Estimated by a model fitted to DFT

ML-predicted HSE predicts that a Ca dopant on a Si site next to a H interstitial defect in α-quartz SiO2 has a binding energy (positive if they attract) (Ca_Si(-2) + H_i(+1) → Ca_Si–H_i(-1)) of 3.71 eV.